ML estimates for real and hypothetical materials (not calculations)

With ML-DFT (r2SCAN), we obtain for the cobalt platinum magnesium germanide Co2Pt3MgGe4 in P-4m2, no. 115 an Im ε_inter at ħω = 1.25 eV of 27.4.
With ML-DFT (r2SCAN), we obtain for Sr4Sc2Ni19Sn2Au in Cmm2 an Im ε_inter at ħω = 1.25 eV of 33.1.
Calculations on Sr3Mg4Au4 in Immm with ML-DFT (r2SCAN) yield an Im ε_inter at ħω = 1.25 eV of 26.3.
With ML-DFT (r2SCAN), we obtain for the yttrium gallium silicide Y4GaSi2 in R-3m, no. 166 an Im ε_inter at ħω = 1.25 eV of 21.9.